Estimates for ideal, clean interfaces

ML-r2SCAN+rVV10 gives P3121 IrGe4(0001) on P-3m1 HfS2(0001) (remark: this method failed a lab check: work of separation) a work of separation of 0.7 J m-2.

ML-r2SCAN+rVV10 predicts that a hafnium (0001) (P6₃/mmc)/vanadium aluminum carbide (101̄0) (P6₃/mmc) junction has a work of separation of 3.1 J m-2.

ML-r2SCAN+rVV10 gives the interface between lead (111) and α-cristobalite-type silica (001) (remark: this method failed a lab check: a work of adhesion's change between two substrates) a work of separation of 0.8 J m-2.

ML-r2SCAN+rVV10 predicts that P6/mmm LaCu2(0001) on P63/mmc TlInS2(10-10) (remark: this method failed a lab check: work of separation) has a work of separation of 1.9 J m-2.

ML-r2SCAN+rVV10 predicts that a NbIr (100) (P4/mmm)/V₃B₂ (100) (P4/mbm) junction has a work of separation of 5.8 J m-2.

ML-r2SCAN+rVV10 gives a Pd₂B (010) (Pnnm)/Co₂AlSi₂ (0001) (P3̄m1) junction a work of separation of 2.6 J m-2.

ML-r2SCAN+rVV10 gives a silicon ditelluride (0001) (P3̄m1)/barium fluoride (111) (Fm3̄m) junction (remark: this method failed a lab check: work of separation) a work of separation of 0.2 J m-2.

ML-r2SCAN+rVV10 gives a ZrRu (111) (Pm3̄m)/strontium tungstate (112) (I4₁/a) junction (remark: this method failed a lab check: work of separation) a work of separation of 1.6 J m-2.